compound & functional & remark & VBO (first layer − the second layer) [eV] \\
\hline
β-Al1.25In0.5Ga0.25O3–β-Ga0.75Al1.25O3 heterointerface, strained to β-Al1.5In0.25Ga0.25O3 (010) & an ML model of a dielectric-dependent hybrid with spin–orbit coupling & this method failed a lab check & 0.0 \\
β-Ga0.5Al1.5O3–β-AlGa0.75In0.25O3 heterointerface, strained to β-Al1.25Ga0.75O3 (010) & an ML model of a dielectric-dependent hybrid with spin–orbit coupling & this method failed a lab check & -0.1 \\